Machine-learning estimates for known or invented materials:

Li8ZrZn4Ge3O16 (Cmcm, orthorhombic) by ML-r2SCAN meta-GGA -> hole mass (along c) 3.6 m_e
calcium silver oxide CaAg2O2 (I4_1/amd, tetragonal) by ML-r2SCAN meta-GGA -> hole mass (along c) 1.97 m_e
SrCa4TiSiO9 (P-4m2) by ML-r2SCAN meta-GGA -> hole mass (along c) 4.3 m_e
YF3 (Cmcm) by ML-r2SCAN meta-GGA -> hole mass (along c) 3.3 m_e